# Predictions of a model fitted to DFT for real and hypothetical materials

crystal	theory	remark	result
In0.75Ga0.25As0.75Sb0.25/In0.9375Ga0.0625P0.9375Sb0.0625 on InP(001)	ML-HSE06+SOC	this method failed a lab check	valence-band offset (In0.75Ga0.25As0.75Sb0.25 minus In0.9375Ga0.0625P0.9375Sb0.0625) 0.66 eV
junction between InxGa1−xAs (x = 0.4375) and Al0.125Ga0.875As0.8125Sb0.1875, (001) orientation, at the in-plane lattice constant of InP	ML-HSE06+SOC	this method failed a lab check	valence-band offset (In0.4375Ga0.5625As minus Al0.125Ga0.875As0.8125Sb0.1875) -0.19 eV